Approximate values: calculated results with some random noise added.

Approximate hybrid DFT (HSE06) | the K_i–S_O complex in low quartz (SiO2) (remark: the host may rearrange around S_O–K_i(0); the host may rearrange around S_O–K_i(-1)) | metastable (0/−1) CTL above the VBM | about 5.6 eV
Note that the approximate r2SCAN+rVV10 with HSE06 band edges band offset VBM(PtTeSe) − VBM(PtSeS) for 1L-PtSeS/1L-PtTeSe (remark: this method failed a lab check: barrier for holes) is about 0.51 eV.
Property: association energy for neutral pair from neutral constituents (isolated defects minus complex); system: the Ga_Ge–As_Ge complex in argutite (GeO2); approximate hybrid DFT (HSE06) value: about 3.66 eV.
The approximate DFT (r2SCAN) functional places the segregation energy E_seg from the In0.5Al0.5As interior for Mn_Al, Mn_Ga or Mn_In at the In0.5Al0.5As/In0.5Ga0.5As(001) interface (1.44×10¹⁴ per cm²) at -0.06 eV.
Next is Mg substituting for Ge or Si at the Si0.75Ge0.25/Si(001) heterointerface (1.69×10¹⁴ per cm²) (remark: the alloy is an ordered stand-in), where approximate DFT (r2SCAN) puts the segregation energy E_seg from the Si0.75Ge0.25 interior at 0.06 eV.
Applied to N on O's site next to Na on Zn's site in wurtzite ZnO (P63mc), approximate hybrid DFT (HSE06) gives the metastable (0/−1) CTL below the CBM as 2.5 eV.
The approximate r2SCAN+rVV10 with HSE06 band edges data give the band offset VBM(Mo0.25W0.75S2) − VBM(WSSe) for WSSe on Mo0.25W0.75S2 (remark: this method failed a lab check: barrier for holes) as about -0.7 eV.
In the case of the junction between ZnSe1−xTex (x = 0.5) and HgxZn1−xSe (x = 0.5625), strained to MgS0.1875Se0.8125 (001), the band offset VBM(ZnSe0.5Te0.5) − VBM(Hg0.5625Zn0.4375Se) from approximate HSE06 + SOC is about 0.01 eV.
Estimated segregation energy at the most favorable site for the Re impurity in Ti at T = 750 K (approximate DFT (r2SCAN)): -0.91 eV.
Result for the point defect N_Se in 2H-WSe2 (P63/mmc) (remark: at or just beyond a band edge in HSE06), approximate DFT (r2SCAN) level, (+1/0) CTL above the VBM: about -0.38 eV.
[approximate r2SCAN+rVV10 with HSE06 band edges] The band offset CBM(GaAs) − CBM(BN) for the GaAs(100)/cubic BN(100) heterojunction is -2.36 eV.
For Br diffusing interstitially in polar orthorhombic HfO2 (-1 charge state) (remark: In r2SCAN a form with the displaced host atom further from the guest, or the host further rearranged, lies up to 0.3 eV below the lowest compact form), approximate DFT (r2SCAN) gives the upper bound on the migration barrier in the (0 1 0) plane as 1.27 eV.
Q: What is the approximate r2SCAN+rVV10 with HSE06 band edges electron injection barrier for the Na(110)/ZrO2(210) (polar orthorhombic hafnia type) interface? A: 1.2 eV.
Turning to Li diffusing interstitially in polar orthorhombic HfO2 (+1 charge state), the approximate DFT (r2SCAN) 3D migration energy Em (upper bound) amounts to about 2.9 eV.
[approximate hybrid DFT (HSE06)] The (+1/0) CTL above the VBM for the Mg_Al–Ga_Al complex in theta-Al2O3 is about 0.15 eV.
Note that the approximate hybrid DFT (HSE06) energy on the Sb site in the first atomic layer of GaSb relative to the main interface site for Bi substituting for Sb at the InAs/GaSb(001) heterointerface (1.33×10¹⁴ per cm²) is about -0.03 eV.
Applied to a vacancy of O next to a vacancy of O in α-quartz GeO2 (P3121), approximate DFT (r2SCAN) gives the metastable (+1/0) CTL above the VBM as about 1.3 eV.
